Machine-learning estimates, not calculations

At the estimated HSE06 level, Ca at the Ga position neighboring Ta at the Ga position (CaGa–TaGa) in monoclinic Ga2O3 shows an E_b (Ca(Ga)′ + Ta(Ga)^•• → (Ca(Ga)-Ta(Ga))^•, > 0 is attractive) of 1.03 eV.

According to estimated r2SCAN, migration of the Cu(Ca)–V(Ca) pair in calcium fluoride (CaF2) (Fm-3m, #225) (fluorite-type, q = -1) has a migration barrier of 1.94 eV.

At the ML-estimated HSE06 level, C on Si's site next to O on Si's site in zinc-blende SiGe (F-43m) (an ordered alloy) shows an E_b (C(Si)^× + O(Si)^• → (C(Si)-O(Si))^•, > 0 is attractive) of 0.36 eV.

At the estimated HSE06 level, As on Al's site next to Cl on O's site in θ-Al2O3 (C2/m) (remark: shallow levels aren't counted) shows an ε(3+/1+) − E_v of 2.47 eV.

At the ML-HSE06 level, K at the Al position neighboring Zn at the Al position (KAl–ZnAl) in wurtzite AlN (remark: shallow levels aren't counted) shows an ε(1-/2-) − E_v of 2.11 eV.

According to ML-predicted HSE06, interstitial F neighboring interstitial N (F(i)–N(i)) in diamond cubic Si (Fd-3m, #227) has an E_b (F(i)^• + N(i)′ → (F(i)-N(i))^×, > 0 is attractive) of 2.15 eV.

At the ML-predicted HSE06 level, interstitial Cu neighboring interstitial H (Cu(i)–H(i)) in 4H-SiC shows an E_b (Fermi level in the middle of the gap, > 0 is attractive) of 0.79 eV.

According to surrogate HSE06, P on O's site next to interstitial O in hexagonal La2O3 (P-3m1) (remark: shallow levels aren't counted) has an ε(1+/1-) − E_v of 3.02 eV.

According to ML-predicted HSE06, Li at the Zn position neighboring Sc at the In position (LiZn–ScIn) in indium gallium zinc oxide (InGaZnO4) (P2/m, #10) (an ordered alloy) (remark: shallow levels aren't counted) has an ε(1+/0) − E_v of 0.24 eV.

At the ML-estimated r2SCAN level, interstitial Ru diffusion in gallium antimonide (GaSb) (F-43m, #216) (zinc-blende, q = 0) shows a migration barrier of 0.82 eV.

According to ML-HSE06, Ba at the Al position neighboring C at the As position (BaAl–CAs) in B3 AlAs has an E_b (neutral pair from neutral constituents, > 0 is attractive) of 1.39 eV.

At the ML-predicted HSE06 level, La at the Zn position neighboring Si at the Zn position (LaZn–SiZn) in zinc-blende ZnTe shows an E_b (neutral pair from neutral constituents, > 0 is attractive) of 0.6 eV.

According to estimated HSE06, Be on Hf's site next to Ti on Hf's site in monoclinic HfO2 (P21/c) (remark: shallow levels aren't counted) has an ε(0/2-) − E_v of 1.45 eV.

According to ML-estimated HSE06, Hf at the Ti position neighboring N at the O position (HfTi–NO) in anatase TiO2 (I41/amd, #141) (remark: shallow levels aren't counted) has an E_c − ε(5+/1-) of 1.52 eV.

According to estimated HSE06, F at the O position neighboring Si at the Sr position (FO–SiSr) in tetragonal SrTiO3 (I4/mcm, #140) (remark: shallow levels aren't counted) has an ε(3+/1+) − E_v of 3 eV.

At the surrogate HSE06 level, Ca at the Si position neighboring a vacancy on the N sublattice (CaSi–VN) in sinoite (Si2N2O) shows an E_b (Fermi level in the middle of the gap, > 0 is attractive) of 3.62 eV.

According to ML-predicted r2SCAN, interstitial Au diffusion in YOF (R-3m, #166) (rhombohedral, q = -1) has a migration barrier of 1.34 eV.

At the surrogate HSE06 level, Br at the O position neighboring C at the Si position (BrO–CSi) in zircon (ZrSiO4) (remark: shallow levels aren't counted) shows an ε(3+/2+) − E_v of 0.23 eV.

At the estimated HSE06 level, As at the O position neighboring Li at the Hf position (AsO–LiHf) in hafnium zirconium oxide (HfZrO4) (Pc, #7) (an ordered alloy) (remark: shallow levels aren't counted) shows an ε(2+/0) − E_v of 2.47 eV.

At the estimated HSE06 level, P on C's site next to Se on C's site in C (Fd-3m) shows an E_b (P(C)^• + Se(C)^• → (P(C)-Se(C))^••, > 0 is attractive) of -2.06 eV.

At the surrogate r2SCAN level, interstitial As diffusion in gallium phosphide (GaP) (F-43m, #216) (zinc-blende, q = 0) shows a migration barrier of 0.56 eV.

According to ML-predicted HSE06, La at the Sc position neighboring Se at the O position (LaSc–SeO) in C-type Sc2O3 has an E_b (La(Sc)^× + Se(O)^•••• → (La(Sc)-Se(O))^••••, > 0 is attractive) of 0.48 eV.

According to ML-HSE06, B on Mg's site next to interstitial vanadium (V, which isn't a vacancy) in MgO (Fm-3m) has an E_b (B(Mg)^• + vanadium(i)^••• → (B(Mg)-vanadium(i))^••••, > 0 is attractive) of 0.44 eV.

At the ML-HSE06 level, Lu at the Ge position neighboring Sn at the Ge position (LuGe–SnGe) in α-quartz GeO2 shows an E_b (Fermi level at the conduction band minimum, > 0 is attractive) of -0.06 eV.